Please note that all values here are machine-learned estimates of the indicated method's results, not actual calculations or measurements. Some random noise has been added.

For a system consisting of the Bi(0001)/In₂O₃(110) (bixbyite type) junction incorporating Si at 11.7 atoms per nm² (remark: this method failed a lab check: a work of adhesion's change between two substrates), the ML-estimated r2SCAN+rVV10 work of adhesion (energy per area to part the interface into relaxed surfaces, leaving the impurity where the energy is lower) is 0.7 J m-2.
Within the ML-estimated r2SCAN+rVV10 approximation, the relaxed interfacial work of separation for an overlayer of Sr(111) on anti-CdI2-type Ta₂C(01-11) with P at a dose of 9.3e14 cm^-2 at the buried interface (remark: this method has passed no lab check, and failed one on pairs that react) takes the value 2.10 J m-2.
The ML-estimated r2SCAN+rVV10 work of separation (relaxed, with the impurity staying on whichever surface gives the lower energy) for the Sn(100)/Al-terminated 211 MAX-type V₂AlC(0001) boundary decorated with 2.6 atoms/nm² of O (remark: this method has passed no lab check, and failed one on pairs that react) is about 1.38 J m-2.
If you need the work of separation for the interface between W(110) and B-terminated CuAl2-type Mo₂B(001) containing P at a dose of 1.3e15 cm^-2 (remark: this method has passed no lab check, and failed one on pairs that react), ML-estimated r2SCAN+rVV10 gives about 1.84 J m-2.
In the case of a film of Sn(100) on B-terminated aluminium diboride-type HfB₂(0001) with 0.50 ML of F at the interface (remark: this method has passed no lab check, and failed one on pairs that react), the interfacial work of separation (both surfaces relaxed, impurity retained by the one that binds it more strongly) from ML-estimated r2SCAN+rVV10 is about 1.6 J m-2.
Checked the ML-estimated r2SCAN relaxed interfacial work of separation for Nb(110)/Zr-terminated orthorhombic perovskite-type CaZrO₃(010) with 6.2e14 atoms/cm² of B between film and substrate (remark: not checked against measurements) and got 1.8 J m-2.
In the ML-estimated r2SCAN+rVV10 description of an overlayer of Cu(111) on tugarinovite-type MoO₂(-101) with F at 0.40 monolayer coverage at the buried interface (remark: this method has passed no lab check, and failed one on pairs that react), the relaxed adhesion energy (work per area to split the interface, minimized over which surface keeps the impurity) is about 2.0 J m-2.
Note on Ag(111) bonded to rutile-type OsO₂(101) with N at 8.2 atoms per nm² in between (remark: not checked against measurements): film-substrate work of separation (including relaxation, with the impurity remaining on the surface where it is more stable) with ML-estimated r2SCAN is 0.1 J m-2.
This section concerns a layer of Pb(111) on a substrate of Hf-terminated aluminium diboride-type HfB₂(0001) with 3.9 atoms/nm² of S sandwiched between them (remark: this method has passed no lab check, and failed one on pairs that react), whose work of separation (relaxed separated slabs minus the joined interface, per unit area, with the impurity on its preferred side) in ML-estimated r2SCAN+rVV10 is 1.2 J m-2.
If ML-estimated r2SCAN+rVV10 is used for a layer of Pt(111) on a substrate of B-terminated rhenium diboride-type ReB₂(0001) with H impurities at 5.9e14 cm⁻² sandwiched between them (remark: this method has passed no lab check, and failed one on pairs that react), the resulting interfacial work of separation is about 3.2 J m-2.
Evaluating the work of adhesion (energy per area to part the interface into relaxed surfaces, leaving the impurity where the energy is lower) for the Au(111)/rhombohedral oxyfluoride-type YOF(0001) boundary decorated with Mg at a coverage of 0.14 ML (remark: this method failed a lab check: a work of adhesion's change between two substrates) with ML-estimated r2SCAN+rVV10 gives about 1.0 J m-2.
For the relaxed interfacial work of separation for the Au(001)/rutile-type IrO₂(100) boundary decorated with 1.1e15 Cl atoms per square centimetre (remark: not checked against measurements), the ML-estimated r2SCAN value is 1.3 J m-2.
The predicted relaxed interfacial work of separation for the Bi(0001)-on-Ta-terminated aluminium diboride-type TaB₂(0001) interface carrying C at a coverage of 1.57 ML (remark: not checked against measurements), using ML-estimated r2SCAN, is 0.65 J m-2.
Result for a film of Al(001) on aluminium diboride-type MgB₂(10-11) with F at a dose of 1.0e15 cm^-2 at the interface (remark: this method has passed no lab check, and failed one on pairs that react), ML-estimated r2SCAN+rVV10 level, relaxed separation work: about 1.01 J m-2.
Our ML-estimated r2SCAN+rVV10 estimate of the work of separation (relaxed separated slabs minus the joined interface, per unit area, with the impurity on its preferred side) for Rh(111)/delafossite-type PdCoO₂(01-12) with 4.4 atoms of O per square nanometre between film and substrate (remark: this method has passed no lab check, and failed one on pairs that react) is 1.42 J m-2.
Checked the ML-estimated r2SCAN+rVV10 relaxed work of separation (impurity left on the energetically preferred surface) for Ir(111) on rutile-type RuO₂(110) with a sheet density of 7.7e14 Ti atoms per cm² trapped beneath the film (remark: this method has passed no lab check, and failed one on pairs that react) and got about 3.40 J m-2.
For the relaxed work of separation for the interface between Pb(001) and calcium hexaboride-type LaB₆(111) containing O at 1.08 monolayer coverage (remark: this method has passed no lab check, and failed one on pairs that react), the ML-estimated r2SCAN+rVV10 value is about 0.49 J m-2.
